ML-r2SCAN+D3 gives a-As₅₉Te₇S₃₄ (at.%) (remark: a learned potential made the glass) an E_form of 0.03 eV/atom.

ML-r2SCAN meta-GGA predicts that amorphous Ni45Y35Al20 oxide (remark: a learned potential made the glass) has an E_form of -2.88 eV/atom.

ML-r2SCAN meta-GGA predicts that a-SiO₂–La₂O₃–TiO₂ (79.5 mol% SiO₂, 13.6 mol% La₂O₃, 6.8 mol% TiO₂) (remark: a learned potential made the glass) has an E_form of -3.13 eV/atom.

ML-r2SCAN+D3 gives a-Si₂₅Se₆₃S₁₂ (at.%) (remark: a learned potential made the glass) an E_form of -0.34 eV/atom.